Neural-network predictions for materials that may not exist (not calculations).

* CaCu5Si2 [Immm, #71]: ML-r2SCAN ΔHf -0.20 eV per atom
* Al2Zr3P8O24F10 [P-1, #2]: ML-r²SCAN+rVV10 conduction-band effective mass 20.1 m_0
* Mg3CoN3 [Cmcm]: ML-r2SCAN ΔHf -0.57 eV per atom
* CaNi9O10 [P-1, #2]: ML-r²SCAN+U (remark: without LO-TO splitting) ω_max(Γ) 558 cm⁻¹